formula & symmetry & functional & ρ × λ (best axis) [×10⁻¹⁶ Ω m²] \\
\hline
Ga₁₅In₃ZnAl₂ & I4mm & ML-r²SCAN & 10.4 \\
Rh₂ZrHf & Cmcm & ML-r²SCAN & 10.5 \\
Zn₂Ir₂B & Cmcm & ML-r²SCAN & 12.3 \\
In₅Au₄Ba & P4/mmm & ML-r²SCAN & 11.3 \\
Mg₂AgCa₆ & P3̄m1 & ML-r²SCAN & 16.3 \\
Sc13Cu2 & P-1 & ML-r²SCAN & 27.3 \\
Rh3Ir4Al & Pmma & ML-r²SCAN & 7.6 \\
ZnCoLa₄ & P1̄ & ML-r²SCAN & 24.1 \\
Ta₂ZnN₂ & I4/mmm & ML-r²SCAN & 11.3 \\
MoBaGe & P4/nmm & ML-r²SCAN & 31.1 \\
ScRh4 & Imma & ML-r²SCAN & 7.8 \\
Y4CSe & P2/m & ML-r²SCAN & 28.7 \\